# ML estimates

CuAu(101)/TiC(001) stack by ML-r²SCAN+rVV10 (remark: this method failed a lab check) => work of separation W_sep 2.13 J/m²
Pd(001)/Ta3N5(110) stack by ML-r²SCAN+rVV10 (remark: this method failed a lab check) => work of separation W_sep 2.11 J/m²
NiAl(110)/LiCl(001) stack by ML-r²SCAN+rVV10 (remark: this method failed a lab check) => work of separation W_sep 0.25 J/m²
Al(001)/MgCO3(10−14) stack by ML-r²SCAN+rVV10 (remark: this method failed a lab check) => work of separation W_sep 0.33 J/m²
Ir(111)/B-terminated NbB2(0001) stack by ML-r²SCAN+rVV10 (remark: this method failed a lab check) => work of separation W_sep 4.31 J/m²
Ag(111) on CaTiO3(100) (orthorhombic perovskite structure) by ML-r²SCAN+rVV10 (remark: this method failed a lab check) => work of separation W_sep 0.71 J/m²
Na(110) on WO3(−101) (monoclinic tungsten trioxide structure) by ML-r²SCAN+rVV10 (remark: this method failed a lab check) => work of separation W_sep 1.76 J/m²
Rh(001) on C-ended Ti3AlC(111) (antiperovskite structure) by ML-r²SCAN+rVV10 (remark: this method failed a lab check) => work of separation W_sep 5.73 J/m²
Li(110)/Nb2C(01−11) stack by ML-r²SCAN+rVV10 (remark: this method failed a lab check) => work of separation W_sep 2.03 J/m²
CoAl(110)/LaInO3(010) stack by ML-r²SCAN+rVV10 (remark: this method failed a lab check) => work of separation W_sep 2.47 J/m²
Sb(0001)/OsO2(101) stack by ML-r²SCAN+rVV10 (remark: this method failed a lab check) => work of separation W_sep 0.83 J/m²
Pb(001) on LiTaO3(10−10) (lithium niobate structure) by ML-r²SCAN+rVV10 (remark: this method failed a lab check) => work of separation W_sep 0.31 J/m²
Co(0001)/CaMoO4(112) stack by ML-r²SCAN+rVV10 (remark: this method failed a lab check) => work of separation W_sep 0.91 J/m²
Nb(110)/ScN(001) stack by ML-r²SCAN+rVV10 (remark: this method failed a lab check) => work of separation W_sep 2.07 J/m²
Ir(001)/Sc2Si2O7(110) stack by ML-r²SCAN+rVV10 (remark: this method failed a lab check) => work of separation W_sep 1.25 J/m²
Sn(100)/GaPO4(01−12) stack by ML-r²SCAN+rVV10 (remark: this method failed a lab check) => work of separation W_sep 0.50 J/m²
Pb(111) on WB(110) (α-MoB structure) by ML-r²SCAN+rVV10 (remark: this method failed a lab check) => work of separation W_sep 1.46 J/m²
W(110)/Y-terminated YB2(11−21) stack by ML-r²SCAN+rVV10 (remark: this method failed a lab check) => work of separation W_sep 3.15 J/m²
AgMg(110) on PbO(001) (litharge structure) by ML-r²SCAN+rVV10 (remark: this method failed a lab check) => work of separation W_sep 0.43 J/m²
TiN(001)/B-terminated VB2(0001) stack by ML-r²SCAN+rVV10 (remark: this method failed a lab check) => work of separation W_sep 2.42 J/m²
Al(111)/SrF2(111) stack by ML-r²SCAN+rVV10 (remark: this method failed a lab check) => work of separation W_sep 0.40 J/m²
Al3Sc(111)/CaO(110) stack by ML-r²SCAN+rVV10 (remark: this method failed a lab check) => work of separation W_sep 1.63 J/m²
Ni(001)/SnO(001) stack by ML-r²SCAN+rVV10 (remark: this method failed a lab check) => work of separation W_sep 1.93 J/m²
Pb(111)/MgF2(110) stack by ML-r²SCAN+rVV10 (remark: this method failed a lab check) => work of separation W_sep 0.34 J/m²
Mo(110)/AlN(10−10) stack by ML-r²SCAN+rVV10 (remark: this method failed a lab check) => work of separation W_sep 2.98 J/m²
Tl(0001)/Hf-terminated SrHfO3(101) stack by ML-r²SCAN+rVV10 (remark: this method failed a lab check) => work of separation W_sep 0.66 J/m²
Sb(0001) on Pd2Si(0001) (Fe2P structure) by ML-r²SCAN+rVV10 (remark: this method failed a lab check) => work of separation W_sep 1.24 J/m²
NiAl(110)/La2SiO5(−101) stack by ML-r²SCAN+rVV10 (remark: this method failed a lab check) => work of separation W_sep 1.05 J/m²
RuAl(110) on Ca-ended CaZrO3(010) (orthorhombic perovskite structure) by ML-r²SCAN+rVV10 (remark: this method failed a lab check) => work of separation W_sep 1.22 J/m²
TiN(001)/HfGeO4(001) stack by ML-r²SCAN+rVV10 (remark: this method failed a lab check) => work of separation W_sep 1.15 J/m²
Cu3Au(111)/TiAl-terminated Ti3AlN(001) stack by ML-r²SCAN+rVV10 (remark: this method failed a lab check) => work of separation W_sep 3.15 J/m²
Ru(0001)/S-terminated Ti2SC(0001) stack by ML-r²SCAN+rVV10 (remark: this method failed a lab check) => work of separation W_sep 2.67 J/m²